Surrogate-model predictions

We ran ML-estimated r²SCAN+rVV10 on C2/m NbSb2(20-1) on R-3m Sb(0001) and found that its work of interfacial separation is 0.6 J m⁻².
We ran ML-estimated r²SCAN+rVV10 on palladium (001)/molybdenum disilicide-structured tungsten disilicide (101) (remark: this method has passed no lab check, and failed one on pairs that react) and found that its work of separation (WoS) is 4.3 J m⁻².